Surrogate-model predictions

Compound & Symmetry & System & Functional & Remark & Result \\
\hline
zinc-blende SiGe & F-43m & Ba on Ge's site next to a vacancy of Ge, an ordered alloy & ML-HSE06 & shallow levels aren't counted & +1/0 level below the conduction band minimum 0.95 eV \\
β-Ga2O3 & - & Lu on Ga's site next to N on O's site & ML-HSE06 & shallow levels aren't counted & depth of the +2/+1 level below the CBM 3.04 eV \\